Estimates for ideal, clean interfaces

ZrSi(001) [Cmcm] on a ZnS(10-10) [P63mc] substrate by ML-r2SCAN+rVV10 (remark: this method failed a lab check: work of separation) => work of separation 1.21 J m-2
KCl(100) [Fm-3m] on a CsH(100) [Fm-3m] substrate by ML-r2SCAN+rVV10 => work of separation 0.33 J m-2
NbN(10-10) [P-6m2] on an AlGaAs2(100) [P-4m2] [zincblende (110)] substrate by ML-r2SCAN+rVV10 (remark: this method failed a lab check: work of separation) => work of separation 1.05 J m-2
Rh(111) on Y-ended YB2(11−21) (aluminium diboride structure) by ML-r2SCAN+rVV10 (remark: this method has passed no lab check, and failed one on pairs that react) => work of separation 3.52 J m-2
La(001) on a TiC(001) substrate by ML-r2SCAN+rVV10 (remark: this method has passed no lab check, and failed one on pairs that react) => work of separation 2.17 J m-2
P21/c Ca3WO6(10-1) on R-3m YOF(0001) by ML-r2SCAN+rVV10 => work of separation 1.11 J m-2
RuTe2(110) [Pa-3] on a BaBiO3(010) [C2/m] substrate by ML-r2SCAN+rVV10 => work of separation 1.26 J m-2
HfO2(100) [Pca21] on a SrCaSn(100) [Pnma] substrate by ML-r2SCAN+rVV10 => work of separation 1.05 J m-2
Fm-3m Co2MnSn(100) on P4/nmm AgLaOS(102) by ML-r2SCAN+rVV10 (remark: this method failed a lab check: work of separation) => work of separation 2.2 J m-2
ScAs(100) [Fm-3m] on a ThSe(100) [Fm-3m] substrate by ML-r2SCAN+rVV10 => work of separation 0.82 J m-2
GeTe(100) [Fm-3m] on a Na2HgO2(001) [I4/mmm] substrate by ML-r2SCAN+rVV10 => work of separation 0.28 J m-2
As(0001) [R-3m] on a MgSiN2(100) [Pna21] substrate by ML-r2SCAN+rVV10 (remark: this method failed a lab check: work of separation) => work of separation 0.73 J m-2
TiAl(101) on a MgF2(110) substrate by ML-r2SCAN+rVV10 (remark: this method failed a lab check: a work of adhesion's change between two substrates) => work of separation 0.68 J m-2
In(101) [I4/mmm] on a Ca2PI(10-14) [R-3m] substrate by ML-r2SCAN+rVV10 (remark: this method failed a lab check: work of separation) => work of separation 0.69 J m-2
Ti2AlC(0001) [P63/mmc] on a NbRu(101) [P4/mmm] substrate by ML-r2SCAN+rVV10 => work of separation 4.88 J m-2
Fddd TiSi2(010) on Pm-3m NdCd(111) by ML-r2SCAN+rVV10 => work of separation 2.54 J m-2
Ia-3 Ho2O3(110) on Ia-3 In2O3(110) by ML-r2SCAN+rVV10 => work of separation 2.96 J m-2
I-43m Pd16S7(110) on C2/m Hf2Te(001) by ML-r2SCAN+rVV10 => work of separation 2.27 J m-2
AlSb(110) [F-43m] on an OsSb2(010) [Pnnm] substrate by ML-r2SCAN+rVV10 => work of separation 1.42 J m-2
CeO2(110) [Fm-3m] on a Bi2GeTe4(0001) [R-3m] substrate by ML-r2SCAN+rVV10 => work of separation 0.37 J m-2
LuPd(110) [Pm-3m] on an Ar(110) [Fm-3m] substrate by ML-r2SCAN+rVV10 (remark: this method failed a lab check: work of separation) => work of separation 0.12 J m-2
TbMg(100) [Pm-3m] on a TiSi(001) [Pnma] substrate by ML-r2SCAN+rVV10 => work of separation 2.63 J m-2
Fe3Al2Si4(010) [Cmcm] on a TaSb2(001) [C2/m] substrate by ML-r2SCAN+rVV10 => work of separation 3.57 J m-2
Pt(001) on a B-ended MoB2(0001) substrate by ML-r2SCAN+rVV10 (remark: this method has passed no lab check, and failed one on pairs that react) => work of separation 4.61 J m-2